film of ScPt<sub>3</sub> on c-BN (110) / ML-DFT-r2SCAN / interface energy 3.53 J/m²
film of Zr<sub>3</sub>Si<sub>2</sub> on O-terminated diamond (100) / ML-DFT-r2SCAN / interface energy -4.73 J/m²
film of V<sub>3</sub>Pt on Ga<sub>2</sub>AsP (110) / ML-DFT-r2SCAN / interface energy 0.92 J/m²
film of PdH on AlSb (110) / ML-DFT-r2SCAN / interface energy -1.00 J/m²